According to ML-r²SCAN, P4Sc2O (I4/mmm, tetragonal) has a K_0 of 102 GPa.

At the ML-r2SCAN+rVV10 level, Al-La-Hf-O glass (cation ratio Al:La:Hf = 51:37:12) (remark: a learned potential made the glass) shows an E of 105 GPa.